ML estimates for materials that may not exist:

ML-r²SCAN gives a (110)-oriented surface of HgNZr₃ (P4/mmm) an E_surf of 1.8 J m⁻². ML-r²SCAN gives Y in Al at 700 K a grain boundary segregation free energy of -0.9 eV. ML-r2SCAN+U predicts that TaY3O8 (P21) has an estimated band gap of 3.6 eV. ML-r2SCAN+rVV10 gives monoclinic NbTe₂(101̄)/orthorhombic SiS₂(100) (remark: this method failed a lab check) a W_sep of 0.2 J m⁻². ML-r²SCAN gives Ac₁₆Mn₃Si₄W (C2/c) an unscreened plasma frequency of 1.3 eV. ML-r²SCAN gives crystalline AgTi on amorphous ZrO2 with 4.5 O/nm² between them (remark: a learned potential made the glass) an unrelaxed work of separation of 3.7 J m⁻². ML-HSE06 predicts that F₁₀HgZr₂ (C2/c) has an estimated band gap of 6.1 eV. ML-r2SCAN+rVV10 predicts that C₇H₈ZnN₄O₅As (P2₁) has an effective mass of electrons of 13 m0. ML-r2SCAN+rVV10 predicts that antifluorite Li₂O(111)/orthorhombic YGe(001), fit 3 (remark: this method failed a lab check) has a W_sep of 0.8 J m⁻². ML-r²SCAN gives Sc3Rh7B2 (R-3m) an estimated band gap of 0.0 eV. ML-r2SCAN+rVV10 gives an AuAl₂(111) contact to monolayer MoSSe (S side down) an unrelaxed work of separation W_sep of 0.8 J m⁻². ML-r2SCAN+rVV10 predicts that CrAsS₄ (2L) (remark: this method failed a lab check) has a work of separation W_sep of 0.26 J m⁻². ML-r²SCAN gives a CoAs contact to 3C-SiC(001) a γ_int of 1.7 J m⁻². ML-HSE06 predicts that interstitial Cu in CuFeSe2 (I-42d) (remark: further charges may be stable) has a (+/0) defect level above the top of the valence band of 1.2 eV. ML-r²SCAN predicts that a (101̄0)-oriented surface of O₂PbZr₄ (P6₃/mmc) has a vacuum work function of 3.6 eV. ML-r2SCAN+rVV10 predicts that amorphous Ta₀.₆₆Si₀.₂₈Sr₀.₀₆Ox (remark: a learned potential made the glass) has a mass density (ρ) of 6.0 g/cm3.